ML-r2SCAN on a learned potential's paths predicts that silicon interstitial migration in antifluorite dicalcium silicide (path: the easiest) has a migration barrier Em of 1.04 eV. ML-r2SCAN on a learned potential's paths gives selenium vacancy migration in scandium monoselenide [No. 225] (path: the easiest) a migration barrier Em of 1.48 eV. ML-HSE06 on a learned potential's paths gives oxygen vacancy migration in lithium copper pyrophosphate [No. 146] (ion charge: -2, path: the easiest) a migration barrier Em of 0.73 eV. ML-r2SCAN on a learned potential's paths predicts that gallium vacancy migration in Mg2NiRh5Ga2 [No. 186] (path: the easiest) has a migration barrier Em of 1.59 eV. ML-r2SCAN on a learned potential's paths gives Cu migration by the interstitial mechanism in ScInCu2O4 [C2] (charge: 1, path: the easiest) a migration barrier Em of 0.15 eV. ML-r2SCAN on a learned potential's paths predicts that strontium interstitial migration in SrPdTe [No. 194] (path: the easiest) has a migration barrier Em of 0.92 eV. ML-r2SCAN on a learned potential's paths predicts that strontium interstitial migration in SrSnSe3 [No. 221] (ion charge: 2, path: the easiest) has a migration barrier Em of 0.63 eV. ML-HSE06 on a learned potential's paths predicts that aluminum vacancy migration in GaAlP2 [No. 115] (ion charge: 3, path: the easiest) has a migration barrier Em of 1.93 eV. ML-HSE06 on a learned potential's paths predicts that barium interstitial migration in barium molybdate(VI) [No. 88] (ion charge: 2, path: the easiest) has a migration barrier Em of 0.16 eV. ML-r2SCAN on a learned potential's paths gives germanium interstitial migration in Mg5Cu4Ge [No. 150] (path: the easiest) a migration barrier Em of 0.38 eV. ML-r2SCAN on a learned potential's paths gives Te migration by the vacancy mechanism in CuFeCrTe4 [P4122] (path: the easiest) a migration barrier Em of 0.94 eV. ML-r2SCAN on a learned potential's paths gives niobium interstitial migration in NbMn2 [No. 139] (path: the easiest) a migration barrier Em of 0.44 eV. ML-HSE06 on a learned potential's paths gives silver interstitial migration in Ag2MgSiSe2S2 [No. 5] (ion charge: 1, path: the easiest) a migration barrier Em of 0.12 eV. ML-r2SCAN on a learned potential's paths gives Li migration by the vacancy mechanism in LiSb3O8 [P21/c] (charge: 2, path: the easiest) a migration barrier Em of 1.76 eV. ML-r2SCAN on a learned potential's paths gives magnesium vacancy migration in magnesium metavanadate [No. 60] (ion charge: 2, path: the easiest) a migration barrier Em of 1.33 eV. ML-r2SCAN on a learned potential's paths gives bismuth vacancy migration in bismuth sesquioxide [No. 206] (ion charge: 3, path: the easiest) a migration barrier Em of 1.35 eV. ML-HSE06 on a learned potential's paths gives copper vacancy migration in copper aluminium ditelluride [No. 115] (ion charge: 1, path: the easiest) a migration barrier Em of 0.79 eV. ML-r2SCAN on a learned potential's paths gives nitrogen vacancy migration in Ti6MnN10 [No. 57] (path: the easiest) a migration barrier Em of 1.30 eV. ML-HSE06 on a learned potential's paths gives strontium vacancy migration in SrGe4O9 [No. 188] (ion charge: 2, path: the easiest) a migration barrier Em of 1.61 eV. ML-r2SCAN on a learned potential's paths gives arsenic vacancy migration in Zr14Sc15As7Os5C26 [No. 164] (path: the easiest) a migration barrier Em of 2.69 eV. ML-r2SCAN on a learned potential's paths gives Ag migration by the vacancy mechanism in YbHo3Ag12Pd8 [P-3m1] (path: the easiest) a migration barrier Em of 0.55 eV. ML-r2SCAN on a learned potential's paths gives Mn migration by the vacancy mechanism in CePdMn3 [I4mm] (path: the easiest) a migration barrier Em of 0.65 eV. ML-r2SCAN on a learned potential's paths gives lithium vacancy migration in LiSr2NH2 [No. 62] (ion charge: 3, path: the easiest) a migration barrier Em of 0.84 eV. ML-HSE06 on a learned potential's paths predicts that selenium vacancy migration in Co3Cu3Se2S2 [No. 15] (ion charge: 2, path: the easiest) has a migration barrier Em of 1.36 eV. ML-r2SCAN on a learned potential's paths predicts that strontium vacancy migration in SrNi4Ge12 [No. 204] (path: the easiest) has a migration barrier Em of 3.55 eV. ML-r2SCAN+U on a learned potential's paths predicts that calcium interstitial migration in CaPtO3 [No. 148] (ion charge: 2, path: the easiest) has a migration barrier Em of 0.98 eV. ML-HSE06 on a learned potential's paths predicts that oxygen vacancy migration in fergusonite gadolinium orthoniobate (ion charge: -2, path: the easiest) has a migration barrier Em of 0.57 eV. ML-r2SCAN on a learned potential's paths predicts that calcium vacancy migration in CaIn2SnS6 [No. 146] (ion charge: 2, path: the easiest) has a migration barrier Em of 1.23 eV. ML-r2SCAN on a learned potential's paths predicts that oxygen interstitial migration in Ba3O2(O2) [No. 107] (ion charge: 1, path: the easiest) has a migration barrier Em of 0.96 eV. ML-r2SCAN on a learned potential's paths gives iridium vacancy migration in BaIr3 [No. 221] (path: the easiest) a migration barrier Em of 1.60 eV. ML-r2SCAN+rVV10 on a learned potential's paths predicts that Sr migration by the interstitial mechanism in Sr5Sn2P6 [Pbam] (charge: 2, path: the easiest) has a migration barrier Em of 0.82 eV. ML-HSE06 on a learned potential's paths gives Y migration by the vacancy mechanism in Y2Ge2O7 [P21/c] (charge: 3, path: the easiest) a migration barrier Em of 1.69 eV.